ML-DFT (r2SCAN) predicts that ZrTa4Nb3Fe12Co4 [C2/m, monoclinic] has a P(EF) of -5 %.

ML-DFT (r2SCAN) predicts that YNi2Sn [Fm-3m, cubic] has a DOS at the Fermi level (SOC included) of 0.7 per eV per atom.